Output of a DFT surrogate

formula & theory & remark & elastic modulus [GPa] \\
\hline
amorphous Si43Zr30La15K12 oxide & ML-r2SCAN+rVV10 & a learned potential made the glass & 73 \\